Bi4Ca2Zn5 (space group C2/m, monoclinic) / ML-r²SCAN / spectral extent of optical hyperbolicity 0.001 eV
Ag3SrV (space group Cmcm, orthorhombic) / ML-r²SCAN / 450 nm reflectance 55.9 %